Surrogate-model predictions

| Formula | Space group | Case | Functional | Migration barrier [eV] |
|---|---|---|---|---|
| Al5 O12 Y3 | Ia-3d, no. 230 | diffusion of interstitial carbon, garnet, 2+ charge state | estimated r2SCAN meta-GGA | 1.25 |
| O2 Zr1 | P4$_2$/nmc, no. 137 | diffusion of interstitial palladium, tetragonal, neutral charge state | ML-predicted r2SCAN meta-GGA | 1.23 |
| CdTe | F-43m | Be migration by the interstitial mechanism, zinc-blende, charge 0 | estimated r2SCAN meta-GGA | 0.65 |
| Nb | Im-3m, no. 229 | migration of the Zn$_\text{Nb}$–Vac$_\text{Nb}$ pair, bcc | surrogate r2SCAN meta-GGA | 0.97 |
| CaF2 | Fm-3m | Ge migration by the interstitial mechanism, fluorite-type, charge 0 | estimated r2SCAN meta-GGA | 0.79 |
| S1 Zn1 | F-43m, no. 216 | migration of the F$_\text{S}$–Vac$_\text{S}$ pair, zinc-blende, 3+ charge state | ML-HSE06 hybrid DFT | 1.6 |
| Ga2 O3 | C2/m, no. 12 | diffusion of interstitial helium, β-phase, neutral charge state | surrogate HSE06 hybrid DFT | 0.5 |
| Ga1 Sb1 | F-43m, no. 216 | migration of the Sr$_\text{Ga}$–Vac$_\text{Ga}$ pair, zinc-blende, 2- charge state | ML-r2SCAN meta-GGA | 2.12 |
| C1 Si1 | P6$_3$mc, no. 186 | diffusion of interstitial copper, 4H, 2+ charge state | surrogate r2SCAN meta-GGA | 1.76 |
| Hf1 O4 Si1 | I4$_1$/amd, no. 141 | diffusion of interstitial tantalum, zircon-type, 3+ charge state | surrogate r2SCAN meta-GGA | 0.63 |
| Mg1 O1 | Fm-3m, no. 225 | migration of the Te$_\text{O}$–Vac$_\text{O}$ pair, rock-salt, neutral charge state | ML-predicted r2SCAN meta-GGA | 4.66 |
| As1 Ga1 | F-43m, no. 216 | diffusion of interstitial nickel, zinc-blende, 2+ charge state | ML-r2SCAN meta-GGA | 0.59 |
| Ga1 In1 O4 Zn1 | P2/m, no. 10 | diffusion of interstitial strontium, ordered crystalline, 2+ charge state | ML-predicted HSE06 hybrid DFT | 1.28 |
| ZrSiO4 | I41/amd | Ta migration by the interstitial mechanism, zircon-type, charge +5 | estimated r2SCAN meta-GGA | 1.06 |
| Hf1 O2 | Pca2$_1$, no. 29 | migration of the B$_\text{Hf}$–Vac$_\text{Hf}$ pair, polar orthorhombic, 5- charge state | ML-r2SCAN meta-GGA | 2.35 |
| Cu2 O1 | Pn-3m, no. 224 | diffusion of interstitial beryllium, cuprite, 2+ charge state | ML-predicted r2SCAN meta-GGA | 0.59 |